crystal, theory, remark, Schottky barrier height for holes [eV]
body-centered tetragonal In(110) contact to tetragonal SnO₂(110), ML-r2SCAN+rVV10 with HSE06 band edges, this method failed a lab check, 3.2
hexagonal CrSb(10-10) contact to hexagonal MoTe₂(0001), ML-r2SCAN+rVV10 with HSE06 band edges, this method failed a lab check, 0.6
hexagonal Co(0001) contact to TiSi2-type RuAl₂(001), ML-r2SCAN+rVV10 with HSE06 band edges, this method failed a lab check, -0.1
hexagonal Sm(0001) contact to tetragonal Ga₂AsP(100) [zincblende (110)], ML-r2SCAN+rVV10 with HSE06 band edges, this method failed a lab check; 4f levels left out, 0.8
Pnma NiSi(001) on I-42d CaGeN2(100), ML-r2SCAN+rVV10 with HSE06 band edges, this method failed a lab check, 1.9
"hexagonal Sc₅Si₃(10-10) contact to trigonal MgI₂(01-11), coincidence cell 4", ML-r2SCAN+rVV10 with HSE06 band edges, this method failed a lab check, 3.3
tetragonal Ni₃P(100) contact to TiO₂(100) (P4₂/mnm), ML-r2SCAN+rVV10 with HSE06 band edges, this method failed a lab check, 2.9
rhombohedral Ni₃Se₂(01-12) contact to hexagonal GaN(11-20), ML-r2SCAN+rVV10 with HSE06 band edges, this method failed a lab check, 2.0
Fm-3m Rh(110) on I-42d AgInTe2(001), ML-r2SCAN+rVV10 with HSE06 band edges, this method failed a lab check, 0.3
AuCu3-type TmIn₃(111) contact to cubic RbI(100), ML-r2SCAN+rVV10 with HSE06 band edges, this method failed a lab check; 4f levels left out, 3.2
tetragonal MoSi₂(101) contact to pyrochlore Gd₂Sn₂O₇(110), ML-r2SCAN+rVV10 with HSE06 band edges, this method failed a lab check; 4f levels left out, 3.4
fcc Ni(110) contact to hexagonal AlN(10-10), ML-r2SCAN+rVV10 with HSE06 band edges, this method failed a lab check, 2.6
bcc Mo(110) contact to orthorhombic GeS(100), ML-r2SCAN+rVV10 with HSE06 band edges, this method failed a lab check, 1.1
tetragonal WSi₂(001) contact to α-SrBr₂(001), ML-r2SCAN+rVV10 with HSE06 band edges, this method failed a lab check, 3.1
fluorite-type PtIn₂(111) contact to rhombohedral BaNiF₆(11-20), ML-r2SCAN+rVV10 with HSE06 band edges, this method failed a lab check, 3.5
hexagonal Mg(0001) contact to tetragonal BaSrTi₂O₆(100) [perovskite (110)], ML-r2SCAN+rVV10 with HSE06 band edges, this method failed a lab check, 3.3